# A fitted model's guesses for known or invented materials

We ran ML-r2SCAN on tetragonal Pt2Ni2Co2MnMg [I-42m] and found that its ε″ (interband, 3 eV) is 13.8.